Machine-learning estimates, not calculations

Formula  Method  Work of interfacial separation [J m⁻²]
film of hexagonal C(0001) on tetragonal CoPt(100)  ML-predicted r2SCAN+rVV10  1.07